Values estimated by a neural network for known or invented materials (not simulated directly).

Crystal	Symmetry	Case	Theory	Remark	Result
B-Fe-Si-H glass (22 at.% Fe, 22 at.% Si and 8 at.% H, balance B, 2.748 g/cc)	-	-	ML-DFT (r2SCAN)	a learned potential made the glass	DC dielectric constant 19
TaGe2 on 4H-SiC(000-1)	-	-	ML-DFT (r2SCAN)	-	γ_int 2.2 J m-2
LuCr2Zn4	I4/mmm	-	ML-DFT (r2SCAN)	-	ΔEf -0.2 eV/atom
La6Zn4O13	Ima2	-	ML-r²SCAN+U+rVV10	-	estimated E_gap 1.5 eV
Ga(010)/HfGeO4(112) interface	-	-	ML-r²SCAN+rVV10 with HSE06 band edges	-	barrier height ΦBn 2.5 eV
Fe2CuNi7Ag4	P4/mmm	-	ML-DFT (r2SCAN)	-	ΔEf 0.1 eV/atom
Sn2TeS3	Pm	-	ML-DFT (r2SCAN)	-	bulk modulus K 27 GPa
Te-Sb-Ga glass (24 at.% Sb and 12 at.% Ga, balance Te)	-	-	ML-r²SCAN+rVV10	a learned potential made the glass	density ρ 5.7 g/cm^3
Ni3PtAu3	P63/mmc	-	ML-DFT (r2SCAN)	-	ΔEf 0.1 eV/atom
RbLaMgTe3	Cmcm	-	ML-r²SCAN+rVV10	without LO-TO splitting	maximum zone-center phonon frequency (no LO-TO splitting) 269 1/cm
Ag(001)/HfSi2(101) interface	-	-	ML-r²SCAN+rVV10	this method failed a lab check	work of interfacial separation per unit area 2.1 J m-2
PtGe2 on c-BN(001)	-	-	ML-r²SCAN with HSE06 band edges	this method failed a lab check	barrier height ΦBn 3.2 eV
SiO2/HfO2 (amorphous, oxide dipole layer with Ag/Nb = 75/25)	-	-	ML-DFT (r2SCAN)	a learned potential made the glass; this method failed a lab check; the HfO2 is largely crystalline	ΔVt -0.86 V
Zr3O3N2	Cm	Cl_O center, defect formation energy minimized over growth conditions	ML-r²SCAN with HSE06 band edges	further charges may be stable	formation energy for EF in the middle of the band gap 0.9 eV
Tb3MgCd2	Cmmm	-	ML-DFT (r2SCAN)	-	shear elastic modulus 26 GPa
Zr3Ni gate electrode on amorphous Al2O3, interfacial oxygen 4.5 nm⁻²	-	-	ML-DFT (r2SCAN)	a learned potential made the glass; this method failed a lab check	effective work function 3.6 eV
RaIn2Sn2Sb2	R-3m	-	ML-DFT (r2SCAN)	-	ΔEf -0.4 eV/atom
Pt2Ga3 on c-BN(001)	-	-	ML-DFT (r2SCAN)	-	γ_int 4.4 J m-2
Im-3m Na(100) on a F-43m AlP(111)A substrate	-	-	ML-r²SCAN+rVV10	this method failed a lab check	interface separation energy 1.0 J m-2
Ti on BeTe(110)	-	-	ML-DFT (r2SCAN)	-	γ_int 0.1 J m-2
CaPt2P2	I4/mmm	-	ML-DFT (r2SCAN)	without LO-TO splitting	maximum zone-center phonon frequency (no LO-TO splitting) 434 1/cm
SrB4S7	Pmn21	V_B center, defect formation energy minimized over growth conditions	ML-r²SCAN with HSE06 band edges	further charges may be stable	formation energy for EF in the middle of the band gap 1.3 eV
CaHfGeO5	C2/c	(11-1) surface, from the bulk band edges	ML-hybrid DFT (HSE06)	-	E_vac − E_VBM 7.9 eV
ScVN	C2/m	-	ML-r²SCAN+rVV10	-	estimated E_gap 0.0 eV
ScCo5Ag	Pnma	(011) slab	ML-RPBE	-	ΔE_CO* (RPBE) -1.6 eV
CaIn2Te4	P4/nbm	at 300 K	ML-r²SCAN+rVV10	-	lattice contribution to thermal conductivity in the isotopically pure limit 1.1 W/m-K
Ga2SiO	I-42d	-	ML-DFT (r2SCAN)	-	effective mass (holes) 0.6 m₀
Ti3Be gate electrode on amorphous Al2O3, interfacial oxygen 7 nm⁻²	-	-	ML-DFT (r2SCAN)	a learned potential made the glass; this method failed a lab check	effective work function 3.7 eV
MnPb2O4	Fd-3m	-	ML-DFT (r2SCAN)	-	shear elastic modulus 23 GPa
POBr3 (phosphoryl bromide)	Pnma	C_O center	ML-hybrid DFT (HSE06)	further charges may be stable	(0/-) acceptor level above the valence band 2.8 eV
GeCaON glass (32 at.% Ge, 4 at.% Ca, 56.4 at.% O and 7.7 at.% N)	-	-	ML-DFT (r2SCAN)	a learned potential made the glass	DC dielectric constant 8
KLiCa4Sb2O2	I4/mmm	(102) slab	ML-r²SCAN+rVV10	-	surface formation energy 0.9 J m-2